{"compound": "trigonal TaNb2N3(0001) surface", "space_group": "P-3m1", "method": "ML-RPBE", "RPBE-calculated hydrogen adsorption energy ΔE_H* [eV]": -0.6}
{"compound": "tetragonal Dy5B2C5(001) surface", "space_group": "P4/ncc", "method": "ML-RPBE", "RPBE-calculated oxygen adsorption energy ΔE_O* [eV]": -2.3}
{"compound": "tetragonal HfZr2Si2(310) surface", "space_group": "P4/mbm", "method": "ML-RPBE", "RPBE-calculated hydrogen adsorption energy ΔE_H* [eV]": -1.1}
{"compound": "tetragonal ordered ZrIn0.75Ga0.25Pd2(111) surface", "space_group": "P4/mmm", "method": "an ML model of the study of adsorption in HSE06+D4 (starting from r2SCAN's structures)", "HSE06-D4 adsorption energy of OH [eV]": -1.6}
{"compound": "hexagonal Y10FeCd3(10-11) surface", "space_group": "P63/mmc", "method": "ML-DFT (r2SCAN)", "*H2O adsorption energy ΔE from r2SCAN [eV]": -1.1}
{"compound": "triclinic Mn5In2Ga3Co3Rh2(100) surface", "space_group": "P1", "method": "an ML model of the study of adsorption in HSE06+D4 (starting from r2SCAN's structures)", "HSE06-D4 adsorption energy of H2O [eV]": -0.6}
{"compound": "tetragonal Fe7Cu6Hf3(001) surface", "space_group": "P4/mmm", "method": "ML-RPBE", "RPBE-calculated hydrogen adsorption energy ΔE_H* [eV]": -0.4}
{"compound": "cubic MnSbSe(100) surface", "space_group": "P213", "method": "ML-DFT (r2SCAN)", "*CO adsorption energy ΔE from r2SCAN [eV]": -0.6}
{"compound": "DyCdZn", "space_group": "P-62m", "system": "(11-21) surface", "method": "ML-RPBE", "DFT-RPBE CO adsorption energy [eV]": -1.2}
{"compound": "rhombohedral Sc2Co17(20-25) surface", "space_group": "R-3m", "method": "ML-RPBE", "DFT-RPBE OH adsorption energy [eV]": -1.2}
{"compound": "tetragonal LaNiSi(001) surface", "space_group": "P4/nmm", "method": "an ML model of the study of adsorption in HSE06 (starting from r2SCAN's structures)", "ΔE_ads(CO) at the HSE06 level [eV]": -1.5}
{"compound": "orthorhombic MgIrSi(302) surface", "space_group": "Pnma", "method": "ML-DFT (r2SCAN)", "ΔE_H* (r2SCAN) [eV]": -0.7}
{"compound": "hexagonal Ba3MgNb2Fe3B2(0001) surface", "space_group": "P63/mmc", "method": "ML-DFT (r2SCAN)", "ΔE_F* (r2SCAN) [eV]": -2.7}
{"compound": "tetragonal Li2AlBO4(114) surface", "space_group": "I-4", "method": "an ML model of the study of adsorption in HSE06+D4 (starting from r2SCAN's structures)", "HSE06-D4 adsorption energy of OH [eV]": 0.6}
{"compound": "AgAlTe2", "space_group": "P-4m2", "system": "(100) surface", "method": "an ML model of the study of adsorption in HSE06 (starting from r2SCAN's structures)", "E_ad of H using HSE06 [eV]": 0.7}
{"compound": "Zr8Si5As3Cd8", "space_group": "P1", "system": "(001) surface", "method": "ML-DFT (r2SCAN)", "ΔE_F* (r2SCAN) [eV]": -0.8}
{"compound": "monoclinic CsRbSiSeS2(110) surface", "space_group": "C2/m", "method": "ML-DFT (r2SCAN)", "ΔE_Cl* (r2SCAN) [eV]": 0.0}
{"compound": "LaMn6Ge6", "space_group": "P6/mmm", "system": "(0001) surface", "method": "an ML model of the study of adsorption in HSE06+D4 (starting from r2SCAN+rVV10's structures)", "HSE06+D4 adsorption energy of carbon [eV]": 2.3}
{"compound": "monoclinic Ti3Co3B2(011) surface", "space_group": "P21", "method": "an ML model of the study of adsorption in HSE06 (starting from r2SCAN's structures)", "ΔE_ads(CH3) at the HSE06 level [eV]": -0.4}
{"compound": "Mn2Au2Te", "space_group": "C2/m", "system": "(10-1) surface", "method": "ML-DFT (r2SCAN)", "ΔE_O* (r2SCAN) [eV]": 0.6}
{"compound": "RuMo2S4", "space_group": "P-1", "system": "(010) surface", "method": "ML-RPBE", "RPBE-calculated hydrogen adsorption energy ΔE_H* [eV]": 0.3}
{"compound": "orthorhombic MgFeSn2(061) surface", "space_group": "Cmcm", "method": "ML-RPBE", "RPBE-calculated hydrogen adsorption energy ΔE_H* [eV]": -0.2}
{"compound": "Mg2Ir5ZnB2", "space_group": "P4/mbm", "system": "(110) surface", "method": "ML-RPBE", "DFT-RPBE OH adsorption energy [eV]": -0.5}
{"compound": "orthorhombic ScZrPd2(130) surface", "space_group": "Cmcm", "method": "an ML model of the study of adsorption in HSE06 (starting from r2SCAN's structures)", "E_ad of N using HSE06 [eV]": -2.2}
{"compound": "rhombohedral Cs2TiSe3O12(0001) surface", "space_group": "R-3m", "method": "ML-RPBE", "RPBE-calculated hydrogen adsorption energy ΔE_H* [eV]": -0.5}
{"compound": "orthorhombic VMn2O(021) surface", "space_group": "Cmmm", "method": "ML-DFT (r2SCAN)", "ΔE_S* (r2SCAN) [eV]": -2.7}
{"compound": "tetragonal KFePtSiAs(102) surface", "space_group": "P4/mmm", "method": "ML-RPBE", "RPBE-calculated hydrogen adsorption energy ΔE_H* [eV]": -0.2}
{"compound": "rhombohedral Th2CSr(10-14) surface", "space_group": "R-3m", "method": "an ML model of the study of adsorption in HSE06 (starting from r2SCAN's structures)", "E_ad of N using HSE06 [eV]": -2.4}
{"compound": "BeMgGe2P4", "space_group": "I-4", "system": "(100) surface", "method": "ML-RPBE", "RPBE-calculated oxygen adsorption energy ΔE_O* [eV]": -1.0}
{"compound": "tetragonal Mn4Ni15Pd(211) surface", "space_group": "P4/mmm", "method": "ML-DFT (r2SCAN)", "*CO adsorption energy ΔE from r2SCAN [eV]": -2.0}
{"compound": "U2HgAl3", "space_group": "R-3m", "system": "(10-11) surface", "method": "an ML model of the study of adsorption in HSE06 (starting from r2SCAN's structures)", "E_ad of Cl using HSE06 [eV]": -2.0}
{"compound": "orthorhombic ordered Si0.75Sn2.25SbAs4(011) surface", "space_group": "P212121", "method": "ML-DFT (r2SCAN)", "ΔE_H* (r2SCAN) [eV]": -0.4}